Wherever a method is named below, the value is a machine-learned estimate of what it would give, not a calculation or measurement. Some random noise has been added.

The ML-estimated HSE06 data give the total association energy (energy released when the vacancy and all dopants come together, all species neutral) for a complex of one vacancy and one P and one Bi on adjoining lattice sites in Ge (Fd-3m) as 3.5 eV.
For reference, the ML-estimated r2SCAN interface segregation energy (referenced to the dopant inside the semiconductor, negative if the best interface site attracts it) for the O_i defect at the buried interface of Hf5Si3-covered Si(111) (remark: an idealized interface) is about -1.1 eV.
According to ML-estimated HSE06, the binding energy (neutral pair relative to its separate neutral parts, positive if bound) for the 1NN complex of the Cr interstitial with one Ru atom in an interstitial position in monoclinic ZrO2 equals 0.8 eV.
If ML-estimated HSE06 is used for a single Bi atom replacing N as a nearest neighbour of Cd substituting for Ga in GaN (remark: all defects neutral), the resulting defect-pair binding energy is 0.9 eV.
